Predictions of a model fitted to DFT (not first-principles results).

Task: estimate the ML-r2SCAN with hybrid band edges result for the 4H-SiC–Tb$_{0.6}$In$_{0.4}$O$_{1.5}$ interface (remark: a learned potential made the glass; this method failed a lab check; 4f levels left out).
Answer: conduction band offset (barrier for electrons) -1.23 eV

Q: What does ML-r2SCAN with hybrid band edges give for the MoS$_{2}$ monolayer–Hf$_{0.2}$Ti$_{0.8}$O$_{2}$ interface (remark: a learned potential made the glass; this method failed a lab check)?
A: The conduction band offset (barrier for electrons) is 0.64 eV.

Q: What does ML-r2SCAN with hybrid band edges give for the Ge–Ho$_{0.6}$Sr$_{0.4}$O$_{0.79}$N$_{0.34}$ interface (remark: a learned potential made the glass; this method failed a lab check; 4f levels left out)?
A: The conduction band offset (barrier for electrons) is 1.47 eV.

Q: What does ML-r2SCAN with hybrid band edges give for the InGaP$_{2}$–Y$_{0.8}$Sr$_{0.2}$O$_{1.2}$N$_{0.13}$ interface (remark: a learned potential made the glass; this method failed a lab check)?
A: The conduction band offset (barrier for electrons) is 1.40 eV.

Q: What does ML-r2SCAN with hybrid band edges give for the 4H-SiC–Al$_{0.5}$Si$_{0.5}$O$_{0.7}$P$_{0.7}$ interface (remark: a learned potential made the glass; this method failed a lab check)?
A: The conduction band offset (barrier for electrons) is 0.99 eV.

Q: What does ML-r2SCAN with hybrid band edges give for the MoSe$_{2}$ monolayer–Pr$_{0.8}$B$_{0.2}$O$_{0.6}$P$_{0.6}$ interface (remark: a learned potential made the glass; this method failed a lab check; 4f levels left out)?
A: The conduction band offset (barrier for electrons) is 1.80 eV.

Q: What does ML-r2SCAN with hybrid band edges give for the GaN–PrYO$_{3}$ interface (remark: a learned potential made the glass; this method failed a lab check; 4f levels left out)?
A: The conduction band offset (barrier for electrons) is 1.44 eV.

Task: estimate the ML-r2SCAN with hybrid band edges result for the GaN–Zr$_{0.5}$Ti$_{0.5}$O$_{1.07}$Sn$_{0.46}$ interface (remark: a learned potential made the glass; this method failed a lab check).
Answer: conduction band offset (barrier for electrons) 0.53 eV